Surrogate-model predictions

According to ML-predicted r2SCAN+rVV10, a P3$_{1}$12 V$_{6}$C$_{5}$(0001)/P6$_{3}$/mmc Ti(0001) stack has a work of separation W$_{sep}$ of 6.47 J/m².
According to ML-predicted r2SCAN+rVV10, a F-43m NiMnSb(110)/I-42m Cu$_{2}$CdSiTe$_{4}$(110) stack (remark: this method failed a lab check: work of separation) has a work of separation W$_{sep}$ of 1.33 J/m².
At the ML-predicted r2SCAN+rVV10 level, a Fm-3m ScB$_{12}$(110)/Fm-3m CdF$_{2}$(110) stack (remark: this method failed a lab check: work of separation) shows a work of separation W$_{sep}$ of 2.31 J/m².
According to ML-predicted r2SCAN+rVV10, a P-3m1 CaCd$_{2}$As$_{2}$(0001)/Fmmm Rb$_{2}$P$_{3}$(111) stack has a work of separation W$_{sep}$ of 0.49 J/m².
At the ML-predicted r2SCAN+rVV10 level, Fm-3m VN(100) on I-4 ZnIn2Se4(100) (remark: this method failed a lab check: work of separation) shows a work of separation W$_{sep}$ of 0.54 J/m².
According to ML-predicted r2SCAN+rVV10, a P6$_{3}$/mmc Zr$_{2}$InN(0001)/Fd-3m MgAl$_{2}$O$_{4}$(111) stack (remark: this method failed a lab check: work of separation) has a work of separation W$_{sep}$ of 2.52 J/m².
According to ML-predicted r2SCAN+rVV10, a P-3m1 BaMg$_{2}$As$_{2}$(0001)/Fm-3m PbSe(111) stack has a work of separation W$_{sep}$ of 0.8 J/m².
According to ML-predicted r2SCAN+rVV10, a R-3m CaCN$_{2}$(01-12)/I4$_{1}$/a SrZnF$_{4}$(001) stack has a work of separation W$_{sep}$ of 0.83 J/m².
At the ML-predicted r2SCAN+rVV10 level, a Fd-3m ZrW$_{2}$(111)/P-3c1 Mg$_{4}$Nb$_{2}$O$_{9}$(0001) stack (remark: this method failed a lab check: work of separation) shows a work of separation W$_{sep}$ of 2.51 J/m².
According to ML-predicted r2SCAN+rVV10, the trigonal boria-structured B$_{2}$O$_{3}$(01−11)–Co(0001) interface (remark: this method failed a lab check: a work of adhesion's change between two substrates) has a work of separation W$_{sep}$ of 0.57 J/m².
At the ML-predicted r2SCAN+rVV10 level, I4/mmm MoSi2(001) on P213 CoSi(111) shows a work of separation W$_{sep}$ of 4.3 J/m².
According to ML-predicted r2SCAN+rVV10, a P6/mmm VB$_{2}$(10-12)/Pm-3m SrMg(110) stack has a work of separation W$_{sep}$ of 2.22 J/m².
At the ML-predicted r2SCAN+rVV10 level, an I4/mcm Ta$_{2}$Ni(110)/Fm-3m Li$_{2}$Se(111) stack (remark: this method failed a lab check: work of separation) shows a work of separation W$_{sep}$ of 1.43 J/m².
At the ML-predicted r2SCAN+rVV10 level, a P-3m1 CaMg$_{2}$As$_{2}$(10-11)/R-3m KErTe$_{2}$(10-11) stack shows a work of separation W$_{sep}$ of 0.54 J/m².
According to ML-predicted r2SCAN+rVV10, a P6/mmm BaAg$_{5}$(10-10)/P4/mmm TaRu(101) stack has a work of separation W$_{sep}$ of 2.68 J/m².
At the ML-predicted r2SCAN+rVV10 level, a Fm-3m VH$_{2}$(111)/I4$_{1}$md NbAs(101) stack shows a work of separation W$_{sep}$ of 2.29 J/m².
At the ML-predicted r2SCAN+rVV10 level, a Pm-3n Mo$_{3}$Ge(111)/P-3m1 MgBr$_{2}$(0001) stack (remark: this method failed a lab check: work of separation) shows a work of separation W$_{sep}$ of 0.55 J/m².
At the ML-predicted r2SCAN+rVV10 level, a P4/mmm FeNi(101)/R3m MoS$_{2}$(0001) stack (remark: this method failed a lab check: work of separation) shows a work of separation W$_{sep}$ of 1.25 J/m².
According to ML-predicted r2SCAN+rVV10, a F-43m BAs(110)/P3$_{2}$21 CaIr$_{2}$P$_{2}$(10-10) stack has a work of separation W$_{sep}$ of 1.22 J/m².
According to ML-predicted r2SCAN+rVV10, I41/amd YSi2(001) on P4/nmm BaHCl(001) (remark: this method failed a lab check: work of separation) has a work of separation W$_{sep}$ of 0.36 J/m².
At the ML-predicted r2SCAN+rVV10 level, a Pm-3m CoAl(110)/Pa-3 SrN$_{2}$O$_{6}$(110) stack (remark: this method failed a lab check: work of separation) shows a work of separation W$_{sep}$ of 0.94 J/m².
At the ML-predicted r2SCAN+rVV10 level, a Cmcm SrSn(111)/Pnma CaTiO$_{3}$(100) stack (remark: this method failed a lab check: work of separation) shows a work of separation W$_{sep}$ of 1.18 J/m².
At the ML-predicted r2SCAN+rVV10 level, a R-3 Mo$_{3}$Te$_{4}$(01-12)/Fm-3m DyH$_{2}$(110) stack shows a work of separation W$_{sep}$ of 1.33 J/m².
According to ML-predicted r2SCAN+rVV10, a P6$_{3}$/mcm Nb$_{5}$N$_{6}$(0001)/Fm-3m NdSb(100) stack has a work of separation W$_{sep}$ of 1.57 J/m².